Estimated by a model fitted to DFT

We ran surrogate r2SCAN on P_i migration in bulk 2H-tungsten(IV) sulfide (neutral charge state) and found that its migration barrier is 0.93 eV.
We ran surrogate HSE06 on a complex of C replacing S and Ge replacing Mo in molybdenite (moly disulfide) (P63/mmc, no. 194) and found that its binding energy E_b (neutral pair from neutral constituents, isolated defects minus complex) is 0.34 eV.
We ran ML-HSE06 on Cu_i migration in ordered ferroelectric hafnium zirconate (1+ charge state) and found that its migration barrier is 1.2 eV.
We ran surrogate HSE06 on As on In's site next to Se on P's site in zinc-blende InP (F-43m) and found that its binding energy E_b (neutral pair from neutral constituents, isolated defects minus complex) is 0.59 eV.
We ran ML-predicted HSE06 on Mo on Ga's site next to Mo on Ga's site in beta-Ga2O3 (C2/m) and found that its binding energy E_b (Mo_Ga⁰ + Mo_Ga¹⁺ → (Mo_Ga–Mo_Ga)¹⁺, isolated defects minus complex) is 0.12 eV.
We ran ML-predicted HSE06 on a complex of an O antisite on the Zn site and S replacing O in wurtzite zinc monoxide and found that its binding energy E_b (O_Zn⁰ + S_O⁰ → (O_Zn–S_O)⁰, isolated defects minus complex) is 1.73 eV.
We ran estimated HSE06 on a vacancy of Si next to interstitial C in diamond cubic Si (Fd-3m) (remark: shallow levels aren't counted) and found that its (1+/0) defect level above the top of the valence band is 0.27 eV.
We ran surrogate HSE06 on a complex of Mn replacing Al and Sn replacing Al in wurtzite aluminium nitride and found that its binding energy E_b (Mn_Al¹⁺ + Sn_Al¹⁺ → (Mn_Al–Sn_Al)²⁺, isolated defects minus complex) is -0.43 eV.
When Mn on In's site next to a vacancy of O in bixbyite In2O3 (Ia-3) is calculated with ML-predicted HSE06 (remark: shallow levels aren't counted), the (3+/2+) defect level above the top of the valence band is 0.56 eV.
When a complex of the Hf vacancy and an interstitial vanadium atom in polar orthorhombic hafnium(IV) oxide (Pca21, no. 29) is calculated with estimated HSE06 (remark: shallow levels aren't counted), the (3-/4-) defect level above the top of the valence band is 5.34 eV.
When Al migration by the vacancy mechanism in ZnS (F-43m) (zinc-blende, on Zn's site, paired with a vacancy of Zn, charge -1) is calculated with ML-HSE06, the migration barrier is 1.63 eV.
We ran ML-predicted HSE06 on As on W's site next to F on Se's site in 2H-WSe2 (P63/mmc) (remark: shallow levels aren't counted) and found that its (0/1-) defect level below the bottom of the conduction band is 0.09 eV.
When a complex of Mn replacing Ga and Zn replacing Ga in wurtzite gallium mononitride (P63mc, no. 186) is calculated with estimated HSE06, the binding energy E_b (neutral pair from neutral constituents, isolated defects minus complex) is 1.19 eV.
When diffusion of Ni-site S via Ni vacancies in orthorhombic nickel monosilicide is calculated with estimated r2SCAN, the migration barrier is 2.12 eV.
When a complex of In replacing B and Na replacing B in cubic boron nitride (BN) (F-43m, no. 216) is calculated with estimated HSE06 (remark: shallow levels aren't counted), the (2+/1+) defect level below the bottom of the conduction band is 5.64 eV.
When a complex of Sn replacing Ge and the O vacancy in α-quartz germanium(IV) oxide is calculated with ML-predicted HSE06 (remark: shallow levels aren't counted), the (2+/0) defect level above the top of the valence band is 2.28 eV.